ML estimates for known or invented materials (not calculations)

Task: estimate the ML-r2SCAN meta-GGA result for CeGdAlGaIr4 (P4mm).
Answer: Fermi-level DOS including spin-orbit effects 0.555 per eV per atom

Q: What does ML-r²SCAN+U and HSE06 give for FeAlSe3 (Pna21)?
A: The abs(d_h) is 1.58 pC/N.

Q: What does ML-r2SCAN meta-GGA give for orthorhombic RhNb6Ta5 (Cmmm)?
A: The sound velocity v_T (shear mode) is 2.12 km s⁻¹.

Q: What does ML-r2SCAN meta-GGA give for hexagonal Rh7Ti12B16 (P6/mmm)?
A: The volume per atom is 10.5 Å3/atom.